Surrogate-model predictions (not calculations):

With ML-HSE06 hybrid DFT, we obtain for Ba2YFe3S8 in P4/mmm an electronic contribution to the dielectric constant of 6.25.

With ML-HSE06 hybrid DFT, we obtain for LaLuGeS4 in P21 an electronic contribution to the dielectric constant of 6.95.